Machine-learning estimates, not calculations

1. film of YAg(100) (Pm-3m) on LaCu2(10-11) (P6/mmm): ML-estimated r2SCAN+rVV10 work of separation 2.07 J/m²